Surrogate-model predictions

alpha-Al2O3, nearest-neighbor pair of a Cu atom at an interstitial site and Na in place of one Al atom by ML-estimated HSE06 -> pair binding energy for a Fermi level at mid-gap 1.26 eV
alpha-quartz SiO2 (P3221), N occupying one O site with one P atom in place of a host O atom as its nearest neighbour by ML-HSE06 -> association energy for N_O(0) + P_O(+1) → N_O–P_O(+1) 2.38 eV
β-Ga2O3, Ca_Ga-Si_Ga pair by ML-predicted HSE06 -> fixed-charge binding energy (q = 0) 0.56 eV
zinc-blende GaAs, 1NN complex of Li at an interstitial site with Re at a site normally held by Ga by estimated HSE06 -> neutral-state association energy 0.61 eV
4H-SiC, Cl_Si-K_C complex by ML-predicted HSE06 -> binding energy of the complex formed via Cl_Si(+1) + K_C(-2) → Cl_Si–K_C(-1) 4.12 eV
ferroelectric orthorhombic HfO2, Ti_Hf substitutional defect as a nearest neighbour of Ba on the Hf sublattice by ML-estimated HSE06 -> binding energy (positive if they attract) (Ba_Hf(0) + Ti_Hf(0) → Ba_Hf–Ti_Hf(0)) 0.95 eV
monoclinic ZrO2 (P21/c), 1NN complex of the Mn_i defect with the Ti-on-Zr substitution by ML-estimated HSE06 -> fixed-charge binding energy for Ti_Zr(-1) + Mn_i(-1) → Ti_Zr–Mn_i(-2) 0.24 eV
wurtzite GaN (P63mc), nearest-neighbor pair of an O_N substitution and Hf at a Ga site by ML-predicted HSE06 -> binding energy (positive if they attract) (between neutral defects) -0.25 eV
HfZrO4 (Pc), B_Zr-V_Hf complex, an ordered alloy by surrogate HSE06 -> binding energy (positive if they attract) (between neutral defects) 1.18 eV
diamond, B atom occupying a C site next to a Cl_i interstitial by surrogate HSE06 -> charge-conserving binding energy for B_C(-1) + Cl_i(0) → B_C–Cl_i(-1) 0.6 eV
wurtzite ZnO, interstitial H beside a Ta_Zn substitution by surrogate HSE06 -> binding energy, neutral complex from neutral partners -0.3 eV
cubic Sc2O3 (Ia-3), substitutional N on the O site directly beside Cr at an interstitial site by surrogate HSE06 -> binding energy of the -1 complex 0.43 eV